Estimates for ideal, clean interfaces

With ML-estimated r2SCAN+rVV10, we obtain for AuSn4(010) (Ccce) with a ZrB2(10-11) (P6/mmm) overlayer a work of separation of 1.94 J/m2.
Calculations on KN3(100) (I4/mcm) with a RhTe(10-11) (P6_3/mmc) overlayer with ML-estimated r2SCAN+rVV10 (remark: this method failed a lab check: work of separation) yield a work of separation of 0.31 J/m2.
Calculations on YCo5(10-10) (P6/mmm) with a MgPd(111) (Pm-3m) overlayer with ML-estimated r2SCAN+rVV10 yield a work of separation of 3.22 J/m2.
With ML-estimated r2SCAN+rVV10, we obtain for Cu(111)/TaC(001) (remark: this method has passed no lab check, and failed one on pairs that react) a work of separation of 2.5 J/m2.